About these data: all values are estimated by a machine-learned model of the named method and are neither calculated nor measured. Some random noise has been added.

Evaluating the segregation energy (energy change on moving the dopant from inside the semiconductor to its most stable interface site) for antimony on the Ge sublattice at the junction of Os and Ge(001) (remark: an idealized interface) with ML-estimated r²SCAN gives about -1.5 eV.
For reference, the ML-estimated r²SCAN interfacial segregation energy for the a-Al2Mg2O5/Si(001) heterointerface hosting the nickel interstitial (remark: an idealized interface; a learned potential made the glass) is -0.36 eV.
Modelling the Zn_Si substitutional defect at the SiGe(110) face beneath a layer of Cr3Si (remark: an idealized interface) with ML-estimated r²SCAN, one finds that the best-site segregation energy is -1.3 eV.
System: an interstitial tantalum atom sitting between the ErS film and the Si(111) surface (remark: an idealized interface); functional: ML-estimated r²SCAN; segregation energy per dopant atom: -2.6 eV.
Density functional theory with ML-estimated r²SCAN puts the interfacial dopant segregation energy for Zn on Si(110) with interstitial nickel at the interface (remark: an idealized interface) at -1.5 eV.
For reference, the ML-estimated r²SCAN best-site segregation energy (interface minus semiconductor interior) for a single iron interstitial at the plane of contact between TiGe2 (C54) and Si(111) (remark: an idealized interface) is -2.2 eV.
For selenium on a host lattice site at the interface between Mo3Ge and SiGe(110) (remark: an idealized interface), the ML-estimated r²SCAN interface segregation energy (lowest-energy interface site minus semiconductor bulk site) is -2.1 eV.
ML-estimated r²SCAN segregation energy for substitutional boron at the interface that Si(001) forms with Nb3Ge (remark: an idealized interface): -1.10 eV.
This section concerns Ru on SiGe(110) with a single antimony atom replacing Si at the interface (remark: an idealized interface), whose solute segregation energy (energy with the dopant at its preferred interface site less that with it in the semiconductor) in ML-estimated r²SCAN is -1.0 eV.
The value we adopt for the ML-estimated r²SCAN energy of segregation (dopant at the optimal interface site minus dopant in the semiconductor) of aluminum on the Ge sublattice sitting between the ScSi (CrB type) film and the Ge(110) surface (remark: an idealized interface) is about -0.7 eV.
For one tin atom in place of a host Si atom at the interface that Si(001) forms with Ni2Ga3 (remark: an idealized interface), we find the ML-estimated r²SCAN best-site segregation energy (interface minus semiconductor interior) to be -0.2 eV.
The ML-estimated r²SCAN value of the segregation energy (final minus initial energy as the dopant leaves the semiconductor interior for the best interface site) for the N_Si substitutional defect sitting between the HfRu (relaxed from COD 1538250) film and the Si(001) surface (remark: an idealized interface) is about -2.00 eV.
For selenium on the Si sublattice at the interface of Er on Si(001) (remark: an idealized interface), the solute segregation energy (energy with the dopant at its preferred interface site less that with it in the semiconductor) expected from ML-estimated r²SCAN is -4.34 eV.
The entry for the Li_i defect located at the SiGe(001)/TiSb boundary (remark: an idealized interface) records the ML-estimated r²SCAN segregation energy (negative when the best interface site is more stable than a site inside the semiconductor) as -1.04 eV.
